Formula; Functional; Interfacial energy per unit area (γ_int) [J/m^2]
Ru2P/CdZnTe2(001); ML-r²SCAN; 1.01